Neural-network predictions for real and hypothetical materials (not calculations)

- Ca3AuAl8 (R3m): ML-DFT-r2SCAN transverse elastic wave velocity v_t 3.33 km/s
- Au9Ca9Ga13Sc (P4/mmm, #123): ML-DFT-r2SCAN transverse elastic wave velocity v_t 2.02 km/s
- Ga2Y5Zn (Pbam, #55): ML-DFT-r2SCAN transverse elastic wave velocity v_t 2.55 km/s
- Al12Pd7 (P-1, #2): ML-DFT-r2SCAN transverse elastic wave velocity v_t 3.30 km/s
- In2Li6Pd3Sn (F-43m, #216): ML-DFT-r2SCAN transverse elastic wave velocity v_t 2.10 km/s
- As2FeInPd2 (P-4m2, #115): ML-DFT-r2SCAN transverse elastic wave velocity v_t 1.74 km/s
- BaCd4Pd3PtRb3 (Pnma, #62): ML-DFT-r2SCAN transverse elastic wave velocity v_t 1.34 km/s
- Mn3Zn8Fe2Sn12Au15 (P2/m): ML-DFT-r2SCAN transverse elastic wave velocity v_t 1.52 km/s
- As2Co2O7 (C2/c, #15): ML-DFT-r2SCAN transverse elastic wave velocity v_t 3.09 km/s
- Al2CuSTe3 (P1, #1): ML-DFT-r2SCAN transverse elastic wave velocity v_t 1.78 km/s
- AlCaO6SrTa (Pc, #7): ML-r2SCAN+U transverse elastic wave velocity v_t 4.11 km/s
- AuRhTiZn (P4mm, #99): ML-DFT-r2SCAN transverse elastic wave velocity v_t 2.14 km/s